Values estimated by a neural network.

AuSc4TeSe2 (P2/m); ML-r2SCAN+rVV10 (remark: without LO-TO splitting); top zone-centre optical mode 245 cm^-1
BeCsO₄V (Pnma); ML-r²SCAN (remark: without LO-TO splitting); top zone-centre optical mode 1033 cm^-1
F₄FeMn (Cmmm); ML-r2SCAN+U (remark: without LO-TO splitting); top zone-centre optical mode 484 cm^-1
Ac₂HInS₅ (Cmc2₁); ML-r²SCAN (remark: without LO-TO splitting); top zone-centre optical mode 1951 cm^-1
Cu₅Li₈O₃₃V₁₆ (P2₁); ML-HSE06 (remark: without LO-TO splitting); top zone-centre optical mode 742 cm^-1
Al₄As₃Ga₂P₃ (P3̄m1); ML-r²SCAN (remark: without LO-TO splitting); top zone-centre optical mode 442 cm^-1
C₂CaHf₃MgO₃ (R3m); ML-r²SCAN (remark: without LO-TO splitting); top zone-centre optical mode 674 cm^-1
MgBe2Se3 (P1); ML-r2SCAN+rVV10 (remark: without LO-TO splitting); top zone-centre optical mode 526 cm^-1